Approximate values from a learned model for possibly hypothetical materials (not calculations).

## Zn2SrOs3Ir3B6 (F222), (103)-oriented surface
ML-r2SCAN results
workfunction: 4.36 eV

## melt-quenched amorphous Hf0.75Zn0.25O1.75
ML-r2SCAN+rVV10 results
remark: a learned potential made the glass
E_form: -3.33 eV per atom

## Tl2Cu2TiF6 (C2/m)
ML-r2SCAN+U results
hole effective mass: 6.5 mₑ

## CsRb2Ag3As2 (R-3m)
ML-HSE06 results
predicted electronic band gap: 1.83 eV

## melt-quenched amorphous Sn0.68Al0.21Zn0.11O1.78
ML-r2SCAN+rVV10 results
remark: a learned potential made the glass
mass density (ρ): 5.99 g/cm^3

## NiSi2(110)/ML Bi2Se3 contact
ML-r2SCAN+rVV10 with HSE06 band edges results
remark: this method failed a lab check
Schottky barrier height for electrons: -0.69 eV

## Ga4Se3O3 (Pmc2_1), (120)-oriented surface
ML-BEEF-vdW, on RPBE's structures results
E_ads(N) from BEEF-vdW: 1.69 eV

## Hg0.5Mg0.5S0.5Te0.5/In0.75Ga0.25As0.4375Sb0.5625 heterojunction, pseudomorphic on InP(001)
ML-HSE06 with spin–orbit coupling results
remark: this method failed a lab check
barrier height for holes going from Hg0.5Mg0.5S0.5Te0.5 to In0.75Ga0.25As0.4375Sb0.5625: -1.01 eV

## In0.3125Al0.6875P/In0.125Al0.1875Ga0.6875As on GaAs(001)
ML-HSE06 with spin–orbit coupling results
remark: this method failed a lab check
barrier height for electrons going from In0.3125Al0.6875P to In0.125Al0.1875Ga0.6875As: 0.05 eV

## TiWOs (Cmcm), (001)-oriented surface
ML-r2SCAN results
γ_surf: 3.12 J m⁻²

## Eu2SnO5 (P-3m1)
ML-r2SCAN+rVV10 results
predicted electronic band gap: 0.26 eV

## Ga2Se3(010) on a cubic C(100) substrate
ML-r2SCAN+rVV10 results
remark: this method failed a lab check
work of interfacial separation: 1.86 J m⁻²

## Sc5Bi3S (P6_3/mcm)
ML-r2SCAN results
ΔEf: -1.06 eV per atom

## amorphous Ho0.9Ta0.1O1.6 on InGaAs2
ML-r2SCAN with hybrid band edges results
remark: a learned potential made the glass; this method failed a lab check; 4f levels left out
conduction band offset (Ho0.9Ta0.1O1.6 minus InGaAs2): 2.68 eV

## amorphous Sb68Mg32 oxide
ML-r2SCAN results
remark: a learned potential made the glass
E_form: -2.14 eV per atom

## SrAlSnH (P3m1)
ML-HSE06 results
ε∞: 11.9

## trigonal GeO2(10-10)/SnO2(100) interface
ML-r2SCAN+rVV10 with HSE06 band edges results
barrier height for holes going from GeO2 to SnO2: -0.50 eV

## MgB2 on AlGaSb2(001)
ML-r2SCAN with HSE06 band edges results
remark: this method failed a lab check
Schottky barrier height for electrons: 0.36 eV

## sodium bifluoride (I4/mcm), V_F center, growth conditions giving the lowest defect formation energy
ML-r2SCAN with HSE06 band edges results
remark: further charges may be stable
formation energy with the Fermi level at midgap: 0.91 eV

## Rh(001) on a MnP-type PdSi(011) substrate
ML-r2SCAN+rVV10 results
remark: this method failed a lab check
work of separation (WoS): 4.45 J m⁻²

## P0.8125Ge0.1875/Ge on In0.125Al0.875P(001)
ML-HSE06 with spin–orbit coupling results
remark: this method failed a lab check
barrier height for electrons going from P0.8125Ge0.1875 to Ge: 0.34 eV

## Ca7CdP14O43 (Cmm2), (021) surface
an ML model of the study of adsorption in HSE06 (starting from r2SCAN's structures) results
E_ads of CO (HSE06): -0.47 eV

## Y2RuSn2 (C2/m)
ML-r2SCAN results
plasma energy: 2.20 eV

## CuAl2 on β-Ga2O3(001)
ML-r2SCAN with HSE06 band edges results
remark: this method failed a lab check
Schottky barrier height for electrons: -0.13 eV